Task: estimate the ML-r2SCAN+U result for monoclinic Ag2CrF4 (space group P21/c) (remark: without LO-TO splitting).
Answer: highest-frequency Γ mode without LO–TO splitting 506 1/cm